Estimates, from a fitted model

# ML-estimated melting point [K]; ML-estimated Debye temperature θ_D [K]; ML-estimated shear modulus μ [gigapascals]; ML-estimated energy of formation [eV atom⁻¹]; ML-estimated volume per atom [Å³]
ZrIn$_{3}$, 1460, 293, 52, -0.36, 22
In$_{8}$S$_{3}$, 711, 182, 17.7, -0.35, 25
SrFe2, 1184, 245, 25.7, 0.17, 20
FeHF$_{2}$, 768, 366, 22.2, -1.8, 10.9
AgCSeN (Pnma, #62), 502, 131, 6.4, 0.33, 21
Li$_{8}$GaO$_{6}$, 1417, 693, 53, -2.1, 9.1
Ag2Bi3I2Br9, 617, 116, 7.2, -0.62, 33
Sn$_{0.85}$Cd$_{0.15}$O, 1119, 265, 23.1, -1.4, 17.8
InS$_{2}$, 1121, 248, 23.4, -0.58, 22
Nb$_{2}$Pr, 1562, 172, 21.4, 0.03, 22
Cs3ErCl6, 1117, 148, 7.7, -2.5, 37
Al$_{2}$ZnF$_{8}$, 1056, 515, 48.2, -3.5, 11.6
Hg4BaIn2Te8, 931, 136, 13.4, -0.49, 33
Sr$_{3}$RbI$_{7}$, 867, 123, 7.6, -1.9, 43
Ca$_{4}$Sn$_{3}$O$_{10}$, 2232, 534, 78, -2.7, 12.7
ErScO$_{3}$, 2398, 512, 91, -3.9, 12.2
Y$_{11}$O$_{20}$, 2484, 487, 66, -3.6, 13.6
AgPr2RbS4, 1487, 236, 24.7, -1.8, 26
Sc$_{2}$AgCl$_{7}$, 787, 199, 9.8, -2.0, 25
K$_{9}$ZrAsO$_{8}$, 1119, 300, 16.0, -2.0, 19.8
Cu$_{5}$Se$_{3}$, 1162, 231, 21.7, -0.20, 17.3
F4Ir (I-43m), 576, 210, 15.7, -1.5, 13.1
Cl$_{4}$CrNa, 761, 225, 9.7, -1.6, 24
La$_{2}$Pt$_{2}$Al, 1688, 206, 32.3, -1.1, 23
AgScS$_{2}$, 1510, 264, 26.6, -1.4, 19.9
Re$_{3}$O$_{7}$I$_{7}$ (P31c, #159), 655, 141, 10.8, -0.9, 27
Cs2SeI6 (Fm-3m), 720, 103, 5.7, -0.77, 43
TeI$_{6}$, 487, 100, 5.6, -0.09, 43
Ce2Li2Se6Sn, 1266, 219, 21.0, -1.5, 25